Read every value below as a machine-learned estimate of what the stated method would give, not as a calculation or measurement. Some random noise has been added.

In the case of Zn occupying one Si site at the LaGa2 (relaxed from COD 8101139)/Si(001) interface (remark: an idealized interface), the interface segregation energy (referenced to the dopant inside the semiconductor, negative if the best interface site attracts it) from ML-r2SCAN is -2.0 eV.
The ML-r2SCAN result for the bulk-to-interface transfer energy (dopant energy at the best interface site minus that in the semiconductor) of substitutional Sb where Ru meets Si(110) (remark: an idealized interface) is -1.1 eV.
According to ML-r2SCAN, the minimum segregation energy (interface minus semiconductor interior, at the most favourable site) for substitutional C on the Ge site sitting between the Pt film and the Ge(001) surface (remark: an idealized interface) equals -0.7 eV.
With exchange and correlation described by ML-r2SCAN, the interfacial dopant segregation energy for a single As atom replacing Si at the interface between amorphous In0.8Nb0.2O1.7 and Si(001) (remark: an idealized interface; a learned potential made the glass) is -0.54 eV.
Applied to the Pt_i defect at the SiGe(110) face beneath a layer of Nb (remark: an idealized interface), ML-r2SCAN gives the solute segregation energy (energy with the dopant at its preferred interface site less that with it in the semiconductor) as about -2.9 eV.
According to ML-r2SCAN, the segregation energy (minimum dopant energy over interface sites minus its energy within the semiconductor) for substitutional N on the Si site at an interface site in the amorphous Zr0.7La0.3O1.85/Si(001) stack (remark: an idealized interface; a learned potential made the glass) equals -2.04 eV.
We consider the O interstitial at the buried interface of alpha-FeSi2-covered SiGe(001) (remark: an idealized interface), for which the ML-r2SCAN interface segregation energy (referenced to the dopant inside the semiconductor, negative if the best interface site attracts it) is -0.9 eV.
Question: For the alpha-FeSi2/Ge(001) heterointerface hosting a single Zn interstitial (remark: an idealized interface), what is the interface segregation energy in ML-r2SCAN? Answer: -2.6 eV.
Q: What is the ML-r2SCAN interfacial segregation energy for a substitutional Sb atom at the plane of contact between Gd3Si5 and Si(110) (remark: an idealized interface)? A: about -1.38 eV.
According to ML-r2SCAN, the segregation energy (best interface site versus semiconductor bulk, negative values favour pile-up) for an interface between Hf2Au and Si(110) containing Cl at an interstitial site (remark: an idealized interface) equals -4.17 eV.
What does ML-r2SCAN give for the interface segregation energy (lowest-energy interface site minus semiconductor bulk site) of substitutional Te at the boundary between Si(001) and a film of MoN (rock salt) (remark: an idealized interface)? -1.8 eV.
System: the Yb (fcc)/Si(110) heterointerface hosting an extra Ni atom between lattice sites (remark: an idealized interface); functional: ML-r2SCAN; dopant segregation energy: -2.12 eV.
Applied to the ErAs (rock salt)/Si(001) heterointerface hosting substitutional Ga on the Si site (remark: an idealized interface), ML-r2SCAN gives the best-site segregation energy as -0.8 eV.
With exchange and correlation described by ML-r2SCAN, the dopant segregation energy for one Sn atom in place of a host Si atom at the boundary between SiGe(001) and a film of Nb (bcc) (remark: an idealized interface) is -0.5 eV.
